Predictions of a model fitted to DFT for known or invented materials (not calculations):

compound  symmetry  case  method  remark  result
Pd (111)/1L Bi$_2$Se$_3$ contact  -  -  ML-r2SCAN+rVV10 with HSE06 band edges  this method failed a lab check  Schottky barrier to the conduction band -0.49 eV
aluminum silicon oxynitride glass (Si/(Al+Si) = 0.4, N/(N+O) = 0.37)  -  -  ML-DFT (r2SCAN)  a learned potential made the glass  predicted E$_g$ including tail states 3.33 eV
Fm-3m Au(111) on Pnma Sr3GeO(100)  -  -  ML-r2SCAN+rVV10 with HSE06 band edges  this method failed a lab check  Schottky barrier to the conduction band 0.86 eV
trigonal Ag$_2$F (01$\bar{1}$1)/monoclinic CaGa$_4$O$_7$ (110) interface  -  -  ML-r2SCAN+rVV10  this method failed a lab check  interface separation energy 1.40 J/m2
RaY2Te4  P2/m  -  ML-DFT (r2SCAN)  -  mean κ$_{lat}$ at 300 K with no phonon–isotope scattering (r2SCAN phonon BTE) 2.07 W/m·K
Mg2Co3CrS8  R-3m  -  ML-r2SCAN+rVV10  -  hole eff. mass 4.1 m_0
BaSc$_2$Se$_4$  Fd$\bar{3}$m, No. 227  Rh$_\text{i}$  an ML model of the study of a defect (r2SCAN+rVV10, against HSE06's band edges)  further charges may be stable  ΔH$_f$ of the defect at E$_F$ = E$_{VBM}$ + E$_g$/2 in its most favorable growth limit 1.75 eV
ordered Mg$_{0.25}$Hg$_{0.75}$As$_4$  P2$_1$, No. 4  (0 1 1) facet  ML-r2SCAN+rVV10  -  γ$_{surf}$ 0.49 J/m2
Ni(001) on LaAlO3(10−14) (rhombohedral perovskite structure)  -  -  ML-r2SCAN+rVV10 with HSE06 band edges  -  Schottky barrier to the conduction band 1.62 eV
ordered SrAl$_{0.5}$Ga$_{0.5}$  R3m, No. 160  -  ML-r2SCAN+rVV10  -  bulk elastic modulus 24.4 GPa
Ta$_5$Si$_3$–diamond (111) interface  -  -  ML-DFT (r2SCAN)  -  interfacial energy 3.67 J/m2
Pd$_2$SnTe$_3$  P$\bar{3}$m1, No. 164  -  ML-r2SCAN+rVV10  -  elastic shear modulus 23.8 GPa
IrPS  P213  Ge on P's site  an ML model of the study of a defect (r2SCAN+rVV10, against HSE06's band edges)  further charges may be stable  ΔH$_f$ of the defect at E$_F$ = E$_{VBM}$ + E$_g$/2 in its most favorable growth limit 0.30 eV
ErGa$_3$–Ge (001) interface  -  -  ML-r2SCAN with HSE06 band edges  this method failed a lab check; 4f levels left out  Schottky barrier to the conduction band 0.30 eV
AuGeAsSe  R3m, No. 160  -  ML-HSE06+D3  -  predicted energy band gap 0.04 eV
Al$_2$O$_3$ covered by crystalline Ir$_3$Tc  -  -  ML-DFT (r2SCAN)  a learned potential made the glass; this method failed a lab check  Φ$_m$,eff 5.16 eV